Estimates, from a fitted model

Table. ML-estimated Debye temperature [kelvin].
W₀.₂₈Re₀.₇₂Si₂ | 594
Gd₁.₈CoMg₃.₂ | 255
Cs0.75Rb0.25Ge | 130
Ti₂Ca₂Sb₂OF₂ | 284
Zr₂Dy₂O₇ | 517
NaEuAs₄Ni₄ | 244
OsMn₄ | 388
rhombohedral Ca₇O₁₂Pb (R3̄) | 451
monoclinic Li₀.₉₉Mg₀.₀₁BH₂O₄ (P2₁/c) | 453
La0.95Gd0.05Ir3 (R-3m) | 178
W₆Mn₆C | 374
Ru₄Cu₃SrO₁₂ | 495
Al₄IrNdSi₂ | 409
Au₄RhY | 212
W₃Ga₇ | 336
cubic PdBiCo (F4̄3m) | 190
Ni₂BaGe₂ | 249
Pt₂Bi₂Sr | 141
PrSnPd2 | 193
FeN2 | 758
Cu₃ErS₂ClO₈ | 307
Li₀.₃NbS₁.₉₅O₀.₀₅ | 318
Y2Cd17 | 224
SrAl0.74Ga0.26Ge | 278